ML-r2SCAN meta-GGA gives V7Ni2Mo2C5 (P2_1/c, no. 14) (remark: without LO-TO splitting) a highest phonon wavenumber at q = 0 (without LO–TO splitting) of 728 cm⁻¹.